Surrogate-model predictions

Task: estimate the ML-predicted r2SCAN+rVV10 result for I4/mcm CoSn2(110) on P4/nmm Ta2Se(001).
Answer: work of separation 0.5 J/m²

Task: estimate the ML-predicted r2SCAN+rVV10 result for a film of FePt (001) on Sr2Nb5O9 (001).
Answer: work of separation 1.98 J/m²

Task: estimate the ML-predicted r2SCAN+rVV10 result for NiAl (110) on top of Zr-ended orthorhombic perovskite-type SrZrO3 (010) (remark: this method failed a lab check: a work of adhesion's change between two substrates).
Answer: work of separation 1.29 J/m²

Q: What does ML-predicted r2SCAN+rVV10 give for P4/mbm Ta3B2(111) on Pm-3m HoRh(100)?
A: The work of separation is 4.92 J/m².

Q: What does ML-predicted r2SCAN+rVV10 give for a film of ZrNi3 (10-10) on CdO (100) (remark: this method failed a lab check: work of separation)?
A: The work of separation is 2.36 J/m².

Q: What does ML-predicted r2SCAN+rVV10 give for a film of trigonal GeO2 (01-11) on cubic GaN (110)?
A: The work of separation is 1.54 J/m².

Q: What does ML-predicted r2SCAN+rVV10 give for a film of SiTe2 (01-11) on MgS (100) (remark: this method failed a lab check: work of separation)?
A: The work of separation is 0.33 J/m².

Task: estimate the ML-predicted r2SCAN+rVV10 result for a film of Pd2Si (0001) on Tb (0001).
Answer: work of separation 3.75 J/m²